Rough figures, taken from calculations and perturbed at random

approximate HSE06 predicts that a complex of La replacing Zr and the H interstitial (La_Zr–H_i) in hafnium zirconate (Pc, No. 7) (an ordered alloy) has a binding energy E_b for Fermi energy at the conduction band edge (isolated defects minus complex) of 0.01 eV.

approximate HSE06 gives a complex of Al replacing Si and Ti replacing Hf (Al_Si–Ti_Hf) in hafnon (hafnium(IV) silicate) a trap level E_t − E_v (2+/1+) of -0.2 eV.